Surrogate-model predictions

Within ML-predicted HSE06, substitutional Ca on the C sublattice diffusing with a C vacancy [+2] in SiC (space group P63mc) (4H) is found to have a migration barrier of 5.22 eV.

Within ML-estimated r2SCAN, S in interstitial configuration with charge +2 in Al2O3 (space group C2/m) (θ-phase) is found to have a long-range migration barrier of 0.74 eV.

The -6 state of Cu_Hf + V_Hf complex in HfO2 (space group P21/c) (monoclinic) was studied in estimated HSE06, where its diffusion barrier equals 2.53 eV.

Within surrogate r2SCAN, the Cd_Zr-V_Zr pair in the -6 charge state in ZrO2 (monoclinic) is found to have a long-range migration barrier of 2.24 eV.

P_i in the -1 charge state in CdTe (zinc-blende) was studied in ML-estimated r2SCAN, where its diffusion barrier equals 0.72 eV.